Nd3Sm3Y2N8 (P-1) by ML-r2SCAN → vibrational Helmholtz energy A_vib at 200 K 31.1 meV per atom
CuScCrS4 (Imma) by ML-r2SCAN → ρ × λ (worst axis) 56 ×10⁻¹⁶ Ω m²
Cr2Ni5Ru (Immm) by ML-r2SCAN → −ε_1/ε_2 at 633 nm 0.24
ScWF6 (R-3) by ML-HSE06 → below-gap reflectance 0.0443
Sr3V2S8 (R-3m) by ML-HSE06 → predicted direct band gap 2.16 eV
NaTl3Be2Cl8 (P-3m1) by ML-r²SCAN+rVV10 → m_e* (∥ ab) 0.61 m₀
BaMnAl3 (Pnma) by ML-r2SCAN → DOS at the Fermi level 0.271 per eV per atom
La4NSe3Cl3 (P63mc) by ML-r2SCAN → longitudinal piezoelectric e constant maximised over direction 0.21 C/m2